Properties predicted by machine learning for known or invented materials (not calculations):

Calculations on glassy GeTeSe (atomic ratio Ge:Te:Se = 7:88:5) with ML-r2SCAN+rVV10 (remark: a learned potential made the glass) yield a density (d) of 5.59 g/cm3.
With ML-r2SCAN+rVV10, we obtain for amorphous Mo92Al8 oxynitride with 85% N (remark: a learned potential made the glass) a density (d) of 6.09 g/cm3.
Calculations on glassy La$_{33.3}$Hf$_{6.4}$O$_{55.5}$N$_{4.8}$ with ML-r2SCAN+rVV10 (remark: a learned potential made the glass) yield a density (d) of 6.68 g/cm3.
With ML-r2SCAN+rVV10, we obtain for glassy Si$_{17.9}$Al$_{14.6}$Ca$_{4.9}$O$_{62.6}$ (remark: a learned potential made the glass) a density (d) of 2.61 g/cm3.
With ML-r2SCAN+rVV10, we obtain for glassy Ge$_{40.5}$Mg$_{1.3}$O$_{10.5}$N$_{47.8}$ (remark: a learned potential made the glass) a density (d) of 4.73 g/cm3.
With ML-r2SCAN+rVV10, we obtain for glassy Si$_{28.5}$B$_{3.4}$Ti$_2$O$_{66.1}$ (remark: a learned potential made the glass) a density (d) of 2.22 g/cm3.
With ML-r2SCAN+rVV10, we obtain for amorphous La95Ca5 oxide (remark: a learned potential made the glass) a density (d) of 6.06 g/cm3.
With ML-r2SCAN+rVV10, we obtain for glassy Zr$_{22.3}$Ti$_{6.1}$La$_3$Si$_{2.4}$O$_{66.2}$ (remark: a learned potential made the glass) a density (d) of 5.13 g/cm3.
Calculations on glassy SnSiSe (atomic ratio Sn:Si:Se = 12:32:56) with ML-r2SCAN+rVV10 (remark: a learned potential made the glass) yield a density (d) of 3.82 g/cm3.
Calculations on glassy W$_{24}$Y$_{1.5}$O$_{74.4}$ with ML-r2SCAN+rVV10 (remark: a learned potential made the glass) yield a density (d) of 5.37 g/cm3.
Calculations on amorphous B67Ta33 oxide with ML-r2SCAN+rVV10 (remark: a learned potential made the glass) yield a density (d) of 4.36 g/cm3.
Calculations on glassy Si$_{29.2}$Li$_{8.2}$O$_{62.5}$ with ML-r2SCAN+rVV10 (remark: a learned potential made the glass) yield a density (d) of 2.27 g/cm3.